Predictions of a model fitted to DFT (not simulated directly):

B2Cr3Ga2Nb (P3m1, trigonal) by ML-r2SCAN → saturation magnetization 0.008 T
Cu3NiO4 (P222_1, orthorhombic) by ML-r²SCAN+U → saturation magnetization 0.000 T
Rh4IrO2 (C2/m) by ML-r2SCAN → saturation magnetization 0.025 T
Ba4Fe2La2O21U4 (I4/m, tetragonal) by ML-r²SCAN+U → saturation magnetization 0.058 T
Co2GeLuPRu2 (Cmmm, orthorhombic) by ML-r2SCAN → saturation magnetization 0.014 T
Cs2O12PuU3 (R-3m, rhombohedral) by ML-r²SCAN+U → saturation magnetization 0.143 T
AlCuTm (P-62m, hexagonal) by ML-r2SCAN (remark: 4f moments left out) → saturation magnetization 0.046 T
Ir3Ni6Pt3Ti4 (P3_221, trigonal) by ML-r2SCAN → saturation magnetization 0.088 T